Estimates, from a fitted model

For each compound: ML-estimated direct gap [electronvolts]; ML-estimated thermal conductivity [W m⁻¹ K⁻¹]; ML-estimated Debye temperature θ_D [kelvin]; ML-estimated thermal expansion coefficient [×10⁻⁶ K⁻¹]
K$_2$CdBr$_4$ (potassium cadmium bromide): 4.7 0.76 143 32.4
TlLuTe2 (R-3m): 1.5 1.02 153 16.6
GeS$_{0.1}$Se$_{0.9}$: 1.2 1.36 225 14.3
BiSeBr$_{0.95}$Cl$_{0.05}$: 1.6 0.69 136 22.5
Cu$_4$O$_4$Ti: 1.8 1.52 332 9.3
Cu$_{2.95}$SbSe$_{3.25}$Te$_{0.75}$: 0.50 1.79 229 10.1
Ge$_{0.2}$Sn$_{0.8}$S: 1.4 0.88 223 14.3
RuSi3As3: 1.5 6.8 430 7.4
Mo$_{0.96}$V$_{0.04}$Se$_2$ (molybdenum vanadium selenide): 1.3 22.9 252 8.9
EuMg$_2$As$_2$ (europium magnesium arsenide): 1.8 4.72 305 12.2
GaP$_{0.24}$Sb$_{0.76}$: 1.1 7.8 297 6.7
CdP$_2$S$_5$Se$_3$Sr$_2$: 3.2 0.80 235 13.9
aluminum monoselenide: 3.0 14.3 243 10.2
SrMgFe(PO$_4$)$_2$: 3.5 2.36 488 9.9
SnSmCuS$_3$ (tin samarium copper sulfide): 1.9 0.79 258 13.2
Ag$_{0.1762}$Al$_{5.544}$Cu$_{0.7048}$Se$_{7.575}$ (silver aluminum copper selenide) (P$\bar{4}$2m): 2.5 2.87 259 9.0